Output of a DFT surrogate for possibly hypothetical materials (not simulated directly).

[ML-r²SCAN+rVV10] glassy silicon hafnium oxynitride (Si0.67Hf0.33O1.66N0.226) (remark: a learned potential made the glass): gravimetric density = 4.57 g/cm3